Estimates for ideal, clean interfaces

P6/mmm ThNi2(10-11)/Pm-3m LaPd3(111) junction
functional: ML-estimated r²SCAN+rVV10
work of separation: 2.63 J/m²

Cmc21 Rb2Se3(010) on I-42d ZnGeAs2(100)
functional: ML-estimated r²SCAN+rVV10
work of separation: 0.57 J/m²

Fm-3m K2SnCl6(100)/P21/m TiS3(001) junction
functional: ML-estimated r²SCAN+rVV10
work of separation: 0.14 J/m²

P4132 Ta3Al2C(110)/I-42d SiO2(100) junction
functional: ML-estimated r²SCAN+rVV10
remark: this method failed a lab check: work of separation
work of separation: 2.74 J/m²

YF3(010)–Na(110) interface
functional: ML-estimated r²SCAN+rVV10
remark: this method failed a lab check: a work of adhesion's change between two substrates
work of separation: 0.42 J/m²

R-3m SmSI(0001) on Pnma GeSe(100)
functional: ML-estimated r²SCAN+rVV10
work of separation: 0.22 J/m²

F-43m YNiBi(110)/I-42m Cu2CdGeTe4(001) junction
functional: ML-estimated r²SCAN+rVV10
work of separation: 1.33 J/m²

I4/mmm Pt2Si(112) on Fm-3m Cu(100)
functional: ML-estimated r²SCAN+rVV10
work of separation: 3.13 J/m²

P-62m CaAgAs(0001) on R-3 CrGeTe3(0001)
functional: ML-estimated r²SCAN+rVV10
work of separation: 0.6 J/m²

Pnma GeSe(100) on Fm-3m MgS(100)
functional: ML-estimated r²SCAN+rVV10
work of separation: 0.38 J/m²

I4/mmm TiGa3(112) on Pm-3m HoHg(110)
functional: ML-estimated r²SCAN+rVV10
work of separation: 2.32 J/m²

I4/mcm W2B(211) on I4/mmm K2MgH4(001)
functional: ML-estimated r²SCAN+rVV10
remark: this method failed a lab check: work of separation
work of separation: 1.06 J/m²

I4/mcm Zr2Ni(101)/I-42m Cu2HgGeS4(110) junction
functional: ML-estimated r²SCAN+rVV10
remark: this method failed a lab check: work of separation
work of separation: 3.09 J/m²

Pm-3m Ca3PN(100)/Fm-3m CaTe(100) junction
functional: ML-estimated r²SCAN+rVV10
work of separation: 1.02 J/m²

Sr(001) on NaTaO3(010) (orthorhombic perovskite structure)
functional: ML-estimated r²SCAN+rVV10
remark: this method failed a lab check: a work of adhesion's change between two substrates
work of separation: 0.96 J/m²

P63/mmc CuS(0001)/I4/mmm Bi2O2Se(101) junction
functional: ML-estimated r²SCAN+rVV10
remark: this method failed a lab check: work of separation
work of separation: 0.67 J/m²